Estimates, from a fitted model

# ML-estimated work function [eV]; ML-estimated highest phonon frequency [cm-1]; ML-estimated enthalpy of formation [eV/atom]; ML-estimated Debye temperature [K]
Y₀.₀₄Gd₀.₉₆ intermetallic | 3.1 120 -0.08 179
Co2Ge0.6Sn0.4O4 | 5.1 760 -1.60 484
Nd0.4Mg0.6B6 | 3.5 1100 -0.29 920
platinum carbide (PtC) (space group Fm3̄m) | 5.4 860 0.41 303
Li₀.₂Ni₀.₈Pt₂ intermetallic (space group Fd3̄m) | 5.2 280 -0.11 282
rhodium silicide (RhSi₂) | 4.8 350 -0.50 391
Mg2PGaN4 | 5.0 980 -1.07 731
thulium cadmium germanide (Tm₂CdGe₂) | 3.9 230 -0.73 285
Sb₄Se₃Te₃ | 5.1 180 -0.20 177
Ni₀.₈₅Pd₀.₁₅ intermetallic | 5.0 290 -0.03 414
Ge₂Sc₂Te₅ | 4.9 240 -0.82 210
BaSb₂Te₄ | 4.8 160 -0.62 158
zirconium carbide (ZrC₂) | 4.5 1100 -0.48 640
yttrium iron sulfide (Y₂FeS₄) | 4.1 370 -1.83 309
GeH₆I₃NO | 4.8 2600 -0.53 156
iron chromium oxide (Fe₀.₉₄₀₅Cr₀.₀₄₉₅O) | 4.5 490 -1.47 456
Ta₁.₀₃Se₀.₆S₁.₄ | 5.7 390 -1.12 220
MnGa₆ intermetallic | 4.3 310 -0.10 324
Cu8Sn | 4.5 230 -0.03 316
europium cerium arsenide (Eu₀.₀₅Ce₀.₉₅As₆.₂) | 4.2 270 -0.48 253
Ge2Nb3 | 4.3 320 -0.51 432
lanthanum strontium boride (La₀.₉Sr₀.₁B₆) | 2.6 1200 -0.53 754
La0.1Sr0.9B6 (space group Pm-3m) | 2.9 1200 -0.47 801
TiGe | 4.2 340 -0.68 473
Er3Tl3MoS8 | 4.0 360 -1.41 202
platinum copper oxide (PtCuO₂) | 5.8 670 -0.67 313
TlBi₀.₄₈Sb₀.₅₂Te₂ | 4.8 110 -0.24 159
HgBi₁.₂₇Sb₀.₇₃Te₄ | 5.1 150 -0.19 147
Sr0.62La0.38B6 | 2.6 1100 -0.46 842
Bi1.9Sb0.1Te1.85Se1.15 | 5.1 160 -0.21 167
cerium lanthanum telluride (Ce₀.₉La₀.₁Te₁.₉₅) | 4.3 160 -1.49 204
Pt₀.₄Pd₀.₆Sn₀.₈₅Sb₀.₁₂Bi₀.₀₃₅ | 4.6 210 -0.55 223